Compound	Space group	System	Method	Result
MgSi<sub>2</sub>B<sub>2</sub>O<sub>8</sub>	Pnma	-	ML-r²SCAN+U	elastic shear modulus 77 GPa
Be<sub>2</sub>PN<sub>3</sub> (100) surface	Cmc2<sub>1</sub>	from the bulk band edges	ML-hybrid DFT (HSE06)	ionization potential 7.27 eV
CuAl<sub>2</sub>/Si(001)	-	-	ML-DFT (r2SCAN)	specific interface energy γ<sub>i</sub> 1.06 J/m²
Sr<sub>4</sub>La<sub>2</sub>Fe<sub>3</sub>Sn<sub>3</sub>Pt<sub>8</sub>	P-4m2	-	ML-DFT (r2SCAN)	plasma energy 2.17 eV